Surrogate-model predictions

Crystal; System; Functional; Result
3C-SiC; O_C–V_C complex with charge 0; estimated r2SCAN; migration energy 4.22 eV
HfO2; Fe on interstitial sites carrying total charge 0, monoclinic; estimated r2SCAN; migration barrier 2.33 eV